| formula | space group | case | theory | remark | result |
|---|---|---|---|---|---|
| Ga2S3 | P-4m2 | Se on S's site | an ML model of the study of a defect (r2SCAN+rVV10, against HSE06's band edges, with one trapped carrier's self-interaction removed) | further charges may be stable | defect formation energy at mid-gap under the most favorable growth conditions 0.03 eV |
| tetragonal RaAg$_{2}$GeSe$_{4}$ | I$\bar{4}$2m | Ge vacancy, in the growth that favours it most | ML-r2SCAN+rVV10 with HSE06 band edges | further charges may be stable | formation energy with the Fermi level at midgap 1.29 eV |
| NaNdO2 | R-3m | interstitial Na, in the growth that favours it most | ML-r2SCAN with HSE06 band edges | further charges may be stable | formation energy with the Fermi level at midgap 0.14 eV |
| Ba3TaAs3O | Pnma | Ge on As's site | an ML model of the study of a defect (r2SCAN+rVV10, against HSE06's band edges, with one trapped carrier's self-interaction removed) | further charges may be stable | defect formation energy at mid-gap under the most favorable growth conditions 1.19 eV |
| Ag2BeSiS4 | I-4 | interstitial H | an ML model of the study of a defect (r2SCAN, against HSE06's band edges) | further charges may be stable | defect formation energy at mid-gap under the most favorable growth conditions 1.98 eV |
| triclinic BH$_{2}$Br | P1 | O at the Br position | an ML model of the study of a defect (r2SCAN+rVV10, against HSE06's band edges) | further charges may be stable | defect formation energy at mid-gap under the most favorable growth conditions 2.24 eV |
| rhombohedral Mg$_{2}$ZrMnO$_{6}$ | R3m | Mg vacancy, in the growth that favours it most | ML-r2SCAN with HSE06 band edges | further charges may be stable | formation energy with the Fermi level at midgap 2.70 eV |
| PbS | Fm-3m | S vacancy, in the growth that favours it most | ML-r2SCAN+rVV10 with HSE06 band edges | further charges may be stable | formation energy with the Fermi level at midgap 0.75 eV |
| Sr2BeAsN | P21/m | C on N's site | an ML model of the study of a defect (r2SCAN+rVV10, against HSE06's band edges) | further charges may be stable | defect formation energy at mid-gap under the most favorable growth conditions 1.93 eV |
| tetragonal AgAuF$_{4}$ (silver tetrafluoroaurate) | I4/mcm | O at the F position, in the growth that favours it most | ML-r2SCAN with HSE06 band edges | further charges may be stable | formation energy with the Fermi level at midgap 1.35 eV |
| orthorhombic AgInS$_{2}$ (silver indium sulfide) | Pna2$_{1}$ | H in an interstitial position | an ML model of the study of a defect (r2SCAN, against HSE06's band edges) | further charges may be stable | defect formation energy at mid-gap under the most favorable growth conditions 0.97 eV |
| Y2O2Se | C2/c | Tl on Y's site, in the growth that favours it most | ML-r2SCAN+rVV10 with HSE06 band edges | further charges may be stable | formation energy with the Fermi level at midgap 1.19 eV |
| orthorhombic YF$_{3}$ (yttrium fluoride) | Pnma | Zr at the Y position, in the growth that favours it most | ML-r2SCAN with HSE06 band edges | further charges may be stable | formation energy with the Fermi level at midgap -1.30 eV |
| monoclinic ordered AgInSe$_{1.5}$S$_{0.5}$ | C2 | H in an interstitial position | an ML model of the study of a defect (r2SCAN+rVV10, against HSE06's band edges) | further charges may be stable | defect formation energy at mid-gap under the most favorable growth conditions 1.14 eV |
| monoclinic ZrSe$_{3}$ (zirconium triselenide) | P2$_{1}$/m | H at the Se position, in the growth that favours it most | ML-r2SCAN+rVV10 with HSE06 band edges | further charges may be stable | formation energy with the Fermi level at midgap 1.69 eV |
| GdYS2O | C2/m | N on S's site, in the growth that favours it most | ML-r2SCAN+rVV10 with HSE06 band edges | further charges may be stable | formation energy with the Fermi level at midgap 1.98 eV |
| orthorhombic ordered Al$_{0.4}$In$_{0.6}$As$_{0.6}$P$_{0.4}$ | Imm2 | As interstitial, in the growth that favours it most | ML-r2SCAN+rVV10 with HSE06 band edges | further charges may be stable | formation energy with the Fermi level at midgap 2.97 eV |
| AlAs | F-43m | Zn on Al's site, in the growth that favours it most | ML-r2SCAN with HSE06 band edges | further charges may be stable | formation energy with the Fermi level at midgap 0.06 eV |
| orthorhombic Li$_{3}$P$_{7}$ (trilithium heptaphosphide) | P2$_{1}$2$_{1}$2$_{1}$ | F in an interstitial position, in the growth that favours it most | ML-r2SCAN with HSE06 band edges | further charges may be stable | formation energy with the Fermi level at midgap 1.32 eV |
| monoclinic ordered MgSnAs$_{1.5}$P$_{0.5}$ | C2 | antisite As on the P sublattice, in the growth that favours it most | ML-r2SCAN with HSE06 band edges | further charges may be stable | formation energy with the Fermi level at midgap -0.05 eV |
| orthorhombic K$_{2}$S$_{3}$O$_{6}$ (potassium trithionate) | Pnma | P at the S position | an ML model of the study of a defect (r2SCAN, against HSE06's band edges, with one trapped carrier's self-interaction removed) | further charges may be stable | defect formation energy at mid-gap under the most favorable growth conditions 1.50 eV |
| rhombohedral ordered Mg$_{0.5}$Hg$_{0.5}$Se$_{0.5}$S$_{0.5}$ | R3m | Cu at the Mg position | an ML model of the study of a defect (r2SCAN+rVV10, against HSE06's band edges, with one trapped carrier's self-interaction removed) | further charges may be stable | defect formation energy at mid-gap under the most favorable growth conditions 0.27 eV |
| orthorhombic perovskite yttrium scandate | - | O vacancy, in the growth that favours it most | ML-r2SCAN with HSE06 band edges | further charges may be stable | formation energy with the Fermi level at midgap -0.46 eV |
| rhombohedral Li$_{2}$ZnSeS | R3m | antisite S on the Se sublattice, in the growth that favours it most | ML-r2SCAN+rVV10 with HSE06 band edges | further charges may be stable | formation energy with the Fermi level at midgap -0.02 eV |